CaRhGa5 (P4/mmm) by ML-DFT (r2SCAN) => cohesive energy per atom 3.56 eV atom⁻¹